Task: estimate the ML-DFT (PBEsol) result for a (0001)-oriented surface of Al₂Cd₄Ti₇B₆N (P3m1).
Answer: surface energy γ 0.74 J/m²

Task: estimate the ML-r²SCAN+rVV10 result for the dicalcium nitride–MoSi₂N₄ monolayer interface.
Answer: work per unit area to rigidly separate the interface 0.88 J/m²